Estimated by a model fitted to DFT

When the Tm₂O₃(110)/LaSF(001) interface is calculated with ML-predicted r²SCAN+rVV10, the work of interfacial separation is 0.8 J/m².
When the TaRu(101)/CaTe(100) interface is calculated with ML-predicted r²SCAN+rVV10 (remark: this method failed a lab check: work of separation), the work of interfacial separation is 1.5 J/m².
When the LaRh₂(110)/V₃B₄(001) interface is calculated with ML-predicted r²SCAN+rVV10, the work of interfacial separation is 4.2 J/m².
When the IrGe(001)/AuSn(0001) interface is calculated with ML-predicted r²SCAN+rVV10, the work of interfacial separation is 2.2 J/m².
We ran ML-predicted r²SCAN+rVV10 on Pb-ended PbTiO₃(100) (tetragonal perovskite structure) with a Ta(110) overlayer (remark: this method failed a lab check: a work of adhesion's change between two substrates) and found that its work of separation (WoS) is 1.6 J/m².
We ran ML-predicted r²SCAN+rVV10 on YB₆(111) (calcium hexaboride structure) with a Cu₃Au(111) overlayer (remark: this method has passed no lab check, and failed one on pairs that react) and found that its work of separation (WoS) is 1.9 J/m².
When the 1T'-MoTe₂(001)/Sc₃InN(110) interface is calculated with ML-predicted r²SCAN+rVV10, the work of interfacial separation is 1.6 J/m².
We ran ML-predicted r²SCAN+rVV10 on I4/mmm Sr2TiO4(001) on I41/a BaWO4(001) and found that its work of interfacial separation is 0.9 J/m².
When the Pd(110)/Bi₂S₃(100) interface is calculated with ML-predicted r²SCAN+rVV10 (remark: this method failed a lab check: work of separation), the work of interfacial separation is 2 J/m².
We ran ML-predicted r²SCAN+rVV10 on the Ru(0001)/Mo₅Si₃(101) interface and found that its work of interfacial separation is 5.3 J/m².
When the YGe(010)/ScAl₃(100) interface is calculated with ML-predicted r²SCAN+rVV10, the work of interfacial separation is 3 J/m².
When the FePt(100)/PtSe₂(0001) interface is calculated with ML-predicted r²SCAN+rVV10, the work of interfacial separation is 1.8 J/m².
When the SrRuO₃(100)/Hf(0001) interface is calculated with ML-predicted r²SCAN+rVV10, the work of interfacial separation is 4.5 J/m².
We ran ML-predicted r²SCAN+rVV10 on the MnAs(101̄0)/KAgO(101) interface (remark: this method failed a lab check: work of separation) and found that its work of interfacial separation is 0.5 J/m².
We ran ML-predicted r²SCAN+rVV10 on Ir(111) on Ta-ended TaN(0001) (tungsten carbide structure) (remark: this method has passed no lab check, and failed one on pairs that react) and found that its work of separation (WoS) is 6.5 J/m².
We ran ML-predicted r²SCAN+rVV10 on Ce(111) on Mo-ended MoB2(0001) (rhombohedral MoB2 structure) (remark: this method has passed no lab check, and failed one on pairs that react) and found that its work of separation (WoS) is 3.4 J/m².